Rough figures, taken from calculations and perturbed at random.

Approximate r2SCAN+rVV10 with HSE06 band edges φBp for monolayer PtSe2 on Al(100) (remark: this method failed a lab check: a barrier's change between two contacts, against spectra): 1.5 eV.
Property: highest solute-jump saddle-point energy Esp; system: migration of the Zr_{La}–V_{La} pair in hexagonal La2O3 (#164, q = -2); approximate HSE06 hybrid DFT value: about 1.19 eV.
For N migration by the vacancy mechanism in SiC (P63mc, 4H, on C's site, paired with a vacancy of C, charge +2, unpaired electrons: 1), the highest solute-jump saddle-point energy Esp at the approximate HSE06 hybrid DFT level of theory is 4.43 eV.
For R3m GeTe(11-20) on F-43m SiC(110), approximate r2SCAN+rVV10 with HSE06 band edges gives the conduction-band offset (GeTe minus SiC) as -0.44 eV.
If you need the ΔE_seg (bulk reference) for B_Si at the a-Ti0.50Si0.50/Si contact (plane 5, site 2, 4 Si neighbours, sample 5), approximate HSE06 + SOC gives -0.6 eV.
Method: approximate r2SCAN meta-GGA; property: (2+/0) thermodynamic transition level above the valence band edge; structure: O on As's site next to a vacancy of As in zinc-blende GaAs (F-43m) (remark: the host may rearrange around O_As–v_As(+2); the host may rearrange around O_As–v_As(0); O_As–v_As can rearrange into a lower defect); value: 0.3 eV.
